Formula, Space group, System, Method, Remark, Result
AgCu2SbS4, I-42m, "Mg on Cu's site, in the growth that favours it most", ML-r2SCAN with HSE06 band edges, further charges may be stable, formation energy with the Fermi level at midgap 0.6 eV
YScO3/AgTaO3 on KTaO3(001), -, -, an ML model of a dielectric-dependent hybrid + spin-orbit coupling, this method failed a lab check, conduction band discontinuity ΔEc (positive if higher in AgTaO3) -2.7 eV
(11-20)-oriented MoTl3O3F3 surface, R3, -, an ML model of the study of adsorption in HSE06 (starting from r2SCAN's structures), -, hybrid-DFT (HSE06) adsorption energy for *O 3.2 eV
monolayer ZrSe2 on In(101), -, -, ML-r2SCAN+rVV10 with HSE06 band edges, this method failed a lab check, n-type SBH 0.2 eV
Fe(110)/1L-PbI2, -, -, ML-r2SCAN+rVV10, -, work of separation without relaxation 1.3 J m⁻²
C7H5RuN6Te, P2_1/c, -, ML-r2SCAN+rVV10, -, me* 11 m_0
(31-1)-oriented CsSb2F7 surface, C2/c, -, ML-r2SCAN+rVV10, -, specific surface energy 0.3 J m⁻²
monolayer phosphorene on Pt(110), -, -, ML-r2SCAN+rVV10 with HSE06 band edges, this method failed a lab check, n-type SBH 0.4 eV